trigonal SnO$_{2}$ (0001) surface (P$\bar{3}$m1, trigonal) by ML-r2SCAN+U -> VBM depth below vacuum 8.9 eV